| Compound | Symmetry | System | Functional | Remark | Result |
|---|---|---|---|---|---|
| cubic pyrochlore Ca2Ta2O7 (110)/cubic Mg2Ge (110) heterojunction | - | - | ML-r²SCAN+rVV10 with HSE06 band edges | - | band offset VBM(film) − VBM(substrate) -3.16 eV |
| non-crystalline In0.6Ga0.32Ge0.08O1.54 | - | - | ML-r2SCAN | a learned potential made the glass | static relative permittivity εr 14.2 |
| rhombohedral CrGeTe3 (0001)/orthorhombic GeAsSe (001) heterojunction | - | - | ML-r²SCAN+rVV10 with HSE06 band edges | - | band offset VBM(film) − VBM(substrate) 0.81 eV |
| Al1 Ga1 N2 | No. 26 | Mg_Al defect | ML-r²SCAN with HSE06 band edges | further charges may be stable | charge-state transition level (-/0) referenced to the VBM 0.70 eV |